Surrogate-model predictions

## cubic LaPd3(100)/cubic strontium titanate (100) interface
estimated r2SCAN+rVV10 results
remark: this method failed a lab check: work of separation
ideal work of separation (W_sep): 1.62 J m-2

## P63/mmc Ru(10-10) on Pm-3m MgPd(100)
estimated r2SCAN+rVV10 results
ideal work of separation (W_sep): 3.59 J m-2

## Fm-3m K2Te(110) on R-3m Sr2NBr(10-14)
estimated r2SCAN+rVV10 results
ideal work of separation (W_sep): 0.37 J m-2

## orthorhombic tin sesquisulfide (101)/fluorite calcium fluoride (110) interface
estimated r2SCAN+rVV10 results
ideal work of separation (W_sep): 0.25 J m-2

## cubic neodymium monoselenide (100)/rhombohedral copper indium oxide (11-20) interface
estimated r2SCAN+rVV10 results
remark: this method failed a lab check: work of separation
ideal work of separation (W_sep): 1.96 J m-2

## orthorhombic titanium monosilicide (001)/AuCu3-type TmIn3(111) interface
estimated r2SCAN+rVV10 results
ideal work of separation (W_sep): 2.04 J m-2

## Pmmn RuB2(001) on I41/amd Sn(110)
estimated r2SCAN+rVV10 results
ideal work of separation (W_sep): 2.8 J m-2

## hcp osmium(0001)/orthorhombic scandium(III) telluride (001) interface
estimated r2SCAN+rVV10 results
remark: this method failed a lab check: work of separation
ideal work of separation (W_sep): 1.69 J m-2

## trigonal tantalum hemicarbide (0001)/orthorhombic barium iodide (100) interface
estimated r2SCAN+rVV10 results
remark: this method failed a lab check: work of separation
ideal work of separation (W_sep): 0.89 J m-2

## hexagonal Ti3Se4(10-10)/orthorhombic barium magnesium fluoride (010) interface
estimated r2SCAN+rVV10 results
remark: this method failed a lab check: work of separation
ideal work of separation (W_sep): 0.75 J m-2

## monoclinic lanthanum vanadate (010)/tetragonal InGaP2(112) [zincblende (110)] interface
estimated r2SCAN+rVV10 results
ideal work of separation (W_sep): 0.84 J m-2

## orthorhombic titanium digermanide (010)/trigonal tin diselenide (0001) interface
estimated r2SCAN+rVV10 results
remark: this method failed a lab check: work of separation
ideal work of separation (W_sep): 1.2 J m-2